## Ba2GeP2 (space group P21/c), (010) surface
ML-r2SCAN+rVV10 results
IP: 2.71 eV

## C8H4Pd3Si (space group P2_1/c), V(H)
ML-HSE06 hybrid DFT results
remark: further charges may be stable
(+/0) donor level above the valence band: 0.71 eV

## NaInZnP2 (space group Pnma), (210) surface
ML-r2SCAN+rVV10 results
IP: 4.37 eV

## KGd2Cl4 (space group C2/m)
ML-r2SCAN meta-GGA results
compression modulus: 23.1 GPa

## MgS0.1875Se0.8125/Zn0.125Cd0.875Se on GaSb(001)
ML-HSE06 + spin-orbit coupling results
remark: this method failed a lab check
valence band offset E_v(first layer) − E_v(second layer): -0.74 eV

## amorphous Ge34As22S35Te9
an ML model of a learned potential results
mass density ρ_m: 3.95 g/cm^3

## Mg2AgGa3 (space group Pmm2)
ML-r2SCAN meta-GGA results
ΔE_f: -0.10 eV per atom

## ThTe2S (space group Pca2_1)
ML-r2SCAN meta-GGA results
estimated energy band gap: 0.28 eV

## BN(0001) [P6_3/mmc]/TaVO5(010) [Pnma]
ML-r2SCAN+rVV10 with HSE06 band edges results
valence band offset E_v(film) − E_v(substrate): 2.46 eV

## Ba5Sb4Se15 (space group P-3m1), V(Se)
ML-HSE06 hybrid DFT results
remark: further charges may be stable
(+/0) donor level above the valence band: 0.61 eV

## amorphous Si69Y25Ta6 oxide
an ML model of a learned potential results
mass density ρ_m: 3.27 g/cm^3

## Gd3Si5 on 6H-SiC(000-1)
ML-r2SCAN meta-GGA results
specific interfacial energy: 1.77 J/m²

## TiCu2Zn3 (space group P4/mmm)
ML-r2SCAN meta-GGA results
compression modulus: 127 GPa

## PtF4(010) [Fdd2] grown on Cs2HgO2(110) [I4/mmm], fit 3
ML-r2SCAN+rVV10 results
remark: this method failed a lab check
W_sep: 0.86 J/m²

## Sr2ZrNbCrPdO8 (space group P4mm)
ML-HSE06 hybrid DFT results
estimated energy band gap: 0.12 eV

## Nd2Te3O12 (space group C2/c), C(O)
ML-HSE06 hybrid DFT results
remark: further charges may be stable; 4f levels left out
(+/0) donor level above the valence band: 3.04 eV

## PtIn2(111) [Fm-3m]/InGaAs2(112) [P-4m2] [zincblende (110)] contact
ML-r2SCAN+rVV10 with HSE06 band edges results
remark: this method failed a lab check
E_c − E_F at the interface: 0.24 eV

## MgIr3 (space group Pm-3m), (211) face
ML-r2SCAN meta-GGA results
surface energy: 2.14 J/m²

## amorphous Ti48Nb28Hf24 oxide
ML-r2SCAN meta-GGA results
remark: a learned potential made the glass
ε(0): 25.0

## amorphous La2O3-HfO2 (molar ratio 34.2:65.8)
ML-r2SCAN+rVV10 results
remark: a learned potential made the glass
E_form: -3.77 eV per atom

## YC2 (space group Immm), (120) face
ML-r2SCAN+rVV10 results
electron work function: 2.77 eV

## Ag3NaO (space group Pm-3m), (211) face
ML-r2SCAN meta-GGA results
electron work function: 3.90 eV

## Li3AgSn (space group R3m), V(Sn)^×, Sn-rich growth conditions
ML-r2SCAN+rVV10 results
ΔE_f: 2.15 eV

## InAs covered by amorphous SiN0.8O0.8
ML-r2SCAN with hybrid band edges results
remark: a learned potential made the glass; this method failed a lab check
ΔE_c (insulator minus the semiconductor): 4.18 eV

## MgTaCl6 (space group R-3m)
ML-r2SCAN meta-GGA results
electron effective mass: 4.5 m0

## Zr2InSb7 (space group P4/mbm)
ML-r2SCAN meta-GGA results
ħω_p: 3.48 eV

## GeMg2B10O19 (space group C2), Ge(i) diffusion, ion charge: 2, path: the easiest
ML-HSE06 on a learned potential's paths results
migration barrier: 1.36 eV

## amorphous In2O3-SnO2-Nb2O5 (molar ratio 32.1:47.3:20.6)
ML-r2SCAN meta-GGA results
remark: a learned potential made the glass
ε(0): 17.3

## Im-3m Cr(100) on Fm-3m GeTe(111)
ML-r2SCAN+rVV10 results
remark: this method failed a lab check
W_sep: 1.95 J/m²

## TbPd2Al2 (space group I4/mmm)
ML-r2SCAN meta-GGA results
ΔE_f: -0.90 eV per atom

## PdVSbO6 (space group C2/c)
ML-r2SCAN+U and HSE06 results
static dielectric constant: 18.1

## La4CoSn8 (space group Pmm2)
ML-r2SCAN meta-GGA results
estimated energy band gap: 0.00 eV